1. aluminum fluoride (011̄2)–ruthenium aluminide (110) interface: ML-r2SCAN+rVV10 with HSE06 band edges Schottky barrier to the conduction band 2.1 eV
2. ZnAg₄Co₇ (space group P3̄m1): ML-DFT (r2SCAN) Drude plasma energy ħΩ_p 6.1 eV
3. Al₂Rb₂SSe₃ (space group C2), Be_Al, under the most favorable growth conditions for the defect: ML-r2SCAN+rVV10 with HSE06 band edges (remark: further charges may be stable) defect formation energy at mid-gap 0.3 eV
4. Ru₂₁NiV₁₈Mg₂ (space group Cmm2): ML-DFT (r2SCAN) formation energy -0.3 eV/atom